# A fitted model's guesses for materials that may not exist (not calculations)

Tl(0001)/1L HfSe2 junction by ML-r2SCAN+rVV10 => unrelaxed work of separation 0.55 J/m²
Cd(10-10)/1L MoSe2 junction by ML-r2SCAN+rVV10 => unrelaxed work of separation 0.43 J/m²